Estimates, from a fitted model

Columns: ML-estimated elastic constant C11 [GPa]; ML-estimated mean atomic volume [Å³/atom]; ML-estimated highest phonon frequency [cm⁻¹]; ML-estimated formation energy [eV per atom]
Pt3Hf2K6F26: 58 15.07 647 -2.77
VIrMo: 440 14.44 294 -0.29
BiNaCs2Br6: 30 37.1 179 -1.51
Y2Rb3H2Br3O13: 62 16.07 1369 -1.42
TiP1.1136Sn0.8064: 190 18.06 385 -0.80
Ba0.85Pb0.15TiO3: 240 12.90 674 -3.32
EuTi0.88Nb0.12O3: 310 12.13 638 -3.43
Na2Zr3Au2Se10: 63 24.5 267 -1.03
Nb2.2Ge1.8: 320 16.52 328 -0.51
EuGe2Rh2: 180 18.24 265 -0.88
Cr2CsRb3O8 [P-3m1]: 47 19.29 945 -2.10
Cu3Ga: 150 12.45 241 -0.13
Mo0.06Kr0.94: 6.9 43.0 170 -0.61
VAg: 210 15.48 258 0.17
Ir0.7Ga0.3: 390 14.14 250 -0.26
In3DyCs3I15: 18 46.5 189 -1.11